These calculated values have been blurred a little, so none is exact

* zinc-blende BAs, Ge substituting B and migrating via a B vacancy carrying total charge -2: approximate r2SCAN migration barrier (in all three dimensions) 4.01 eV